titanium ditelluride in R-3m was studied in ML-r²SCAN+rVV10, where its single-crystal elastic constant C13 equals 11 GPa.
Within ML-DFT (r2SCAN), Zr₁₆AlIn₄P₄N₇ in P3m1 is found to have a single-crystal elastic constant C13 of 95 GPa.
KLi₃LuMgP₃ in P2₁ was studied in ML-r²SCAN+rVV10, where its single-crystal elastic constant C13 equals 21 GPa.
Within ML-DFT (r2SCAN), Sr₃Al₁₀Ni₂Sn₃Pd₁₀ in R3m is found to have a single-crystal elastic constant C13 of 67 GPa.
Within ML-DFT (r2SCAN), Mg₁₀(PO₄)₆Se in P-3 is found to have a single-crystal elastic constant C13 of 69 GPa.
Tb₄Cu₃NiGe₄ in R-3m was studied in ML-DFT (r2SCAN), where its single-crystal elastic constant C13 equals 58 GPa.
Within ML-DFT (r2SCAN), Fe₂GeN₃ in Cc is found to have a single-crystal elastic constant C13 of 128 GPa.
Within ML-DFT (r2SCAN), YPdCuZn in R3m is found to have a single-crystal elastic constant C13 of 64 GPa.